Machine-learning estimates, not calculations

formula & functional & work of separation [J m⁻²] \\
\hline
Ti2GaC(0001) (P63/mmc) grown on scandium monosilicide (001) (Cmcm) & ML-r²SCAN+rVV10 & 3.24 \\